The numbers that follow are not calculations or measurements: all are machine-learned estimates of what the specified method would give. Some random noise has been added.

As for N<sub>O</sub>-H<sub>i</sub> in B1 magnesium oxide, the binding energy (positive if they attract) (between neutral defects) with surrogate HSE06 comes out at 5.6 eV.
We consider the Nb (110)/MgF$_{2}$ (101) (rutile structure) interface after the addition of Si at 10.5 atoms per nm² (remark: not checked against measurements), for which the surrogate r2SCAN work of adhesion (energy per area to part the interface into relaxed surfaces, leaving the impurity where the energy is lower) is 0.24 J/m^2.
The surrogate r2SCAN data give the segregation energy for interstitial Cr at the interface between PtAl$_{2}$ and Ge (001) (remark: an idealized interface) as -2.94 eV.
Using surrogate HSE06, we find that the pair binding energy (positive means attraction) for neutral pair from neutral constituents for Ag on W's site next to Bi on S's site in 2H-WS2 (P63/mmc) is 0.8 eV.
Method: surrogate HSE06; property: binding energy (positive if they attract) (between neutral defects); structure: V_Ga-Ba_Ga in monoclinic Ga2O3; value: about 3.65 eV.
In surrogate HSE06, the binding energy (> 0 is attractive) for neutral defects associated with Sc on Ti's site next to interstitial Zr in anatase TiO2 (I41/amd) is 4.0 eV.
The entry for Sn occupying one Si site at the boundary between Si (001) and a film of a-Zn$_{0.7}$Zr$_{0.3}$O$_{1.3}$ (remark: an idealized interface; a learned potential made the glass) records the surrogate r2SCAN segregation energy (energy change on moving the dopant from inside the semiconductor to its most stable interface site) as -0.2 eV.
Applied to Os (0001) in contact with PtCoO$_{2}$ (01$\bar{1}$2) (delafossite structure) across an interface containing C impurities at 5.8e14 cm⁻² (remark: this method has passed no lab check, and failed one on pairs that react), surrogate r2SCAN+rVV10 gives the relaxed work of separation (impurity left on the energetically preferred surface) as about 1.18 J/m^2.
For a vacancy whose nearest neighbours include two S and two As in diamond-cubic Ge, the total complex binding energy (summed formation energies of the neutral constituents minus that of the neutral cluster) expected from surrogate HSE06 is 7.2 eV.
For TiN (001) deposited over O at a coverage of 0.08 ML on Si-terminated V$_{3}$Si (111) (A15 structure) (remark: not checked against measurements), we find the surrogate r2SCAN relaxed work of adhesion to be about 1.2 J/m^2.
Note that the surrogate r2SCAN relaxed separation work for the NiAl (110)/Sc-terminated ScB$_{2}$ (11$\bar{2}$1) (aluminium diboride structure) interface with Cl impurities at 7.2e14 cm⁻² (remark: not checked against measurements) is 0.0 J/m^2.
The value we adopt for the surrogate r2SCAN segregation energy (minimum dopant energy over interface sites minus its energy within the semiconductor) of substitutional Te at the junction of CuSe$_{2}$ and Si (001) (remark: an idealized interface) is -0.97 eV.
The entry for substitutional F complexed with interstitial Ta (F<sub>Si</sub>–Ta<sub>i</sub>) in diamond cubic silicon (Fd-3m, #227) records the surrogate HSE06 binding energy (positive if they attract) (between neutral defects) as about 2.8 eV.
At the surrogate HSE06 level, the complex binding energy (neutral defects, > 0 is attractive) for a sulfur atom occupying an arsenic lattice site complexed with a germanium atom occupying a gallium lattice site (S_{As}–Ge_{Ga}) in CuAu-I ordered In0.5Ga0.5As (alloy in an ordered configuration) is about -0.47 eV.
The short answer is that the surrogate HSE06 association energy (isolated defects minus complex) for neutral pair from neutral constituents for In on Ge's site next to interstitial Hf in diamond-cubic Ge (Fd-3m) is 1.3 eV.
According to surrogate HSE06, the neutral-state binding energy for 1L MoS$_{2}$ with an extra S atom on the monolayer sitting right next to C on the S sublattice equals about 2.3 eV.
In the case of Pd (111) in contact with KTaO$_{3}$ (110) (cubic perovskite structure) across an interface containing a sheet density of 1.2e15 H atoms per cm² (remark: this method failed a lab check: a work of adhesion's change between two substrates), the relaxed work of separation from surrogate r2SCAN+rVV10 is about 0.96 J/m^2.
In this work, the relaxed work of separation (cost per unit area of detaching the film, with the impurity on the more favourable face) for a layer of TiN (001) on a substrate of HfO$_{2}$ (111) (baddeleyite structure) with Ti at a coverage of 0.08 ML sandwiched between them (remark: not checked against measurements) at the surrogate r2SCAN level is 0.6 J/m^2.
